Rough figures, taken from calculations and perturbed at random

aluminium oxide [R-3c], interstitial indium (In_{i}) diffusion, corundum, +1 charge state
functional: approximate r2SCAN
migration barrier along [0 0 1]: 1.61 eV

nickel disilicide [Fm-3m], diffusion of nickel-site vanadium via nickel vacancies, fluorite-type
functional: approximate r2SCAN
remark: The search reached its limit of time before it had tried every likely hop, so a lower path is likelier than usual; The final single points moved r2SCAN's barrier by +0.37 eV, so it depends on the k-points, or on which electronic state a run finds; In r2SCAN the search met a form with two or more host atoms on other elements' sites, 2.4 eV under the path's top
ΔEm for 3D migration: 3.47 eV

hafnium dioxide [P21/c], diffusion of hafnium-site tantalum via hafnium vacancies, monoclinic, -3 charge state
functional: approximate HSE06
migration barrier along [0 0 1]: 3.78 eV

ZnSe [F-43m], In migration by the vacancy mechanism, zinc-blende, on Zn's site, paired with a vacancy of Zn, charge -1
functional: approximate r2SCAN
ΔEm for 3D migration: 1.39 eV